# Values estimated by a neural network for known or invented materials

When substitutional F on the Te site in magnesium zinc telluride MgZn2Te3 (Cc, no. 9) (in the growth that favours it most) is calculated with ML-r2SCAN+rVV10 with HSE06 band edges (remark: further charges may be stable), the formation energy ΔEf with the Fermi level at the center of the bandgap is 2.0 eV. When interstitial Ag in FeSb4 (C2221) is calculated with an ML model of the study of a defect (r2SCAN+rVV10, against HSE06's band edges) (remark: further charges may be stable), the defect formation energy at mid-gap under the most favorable growth conditions is 1.1 eV.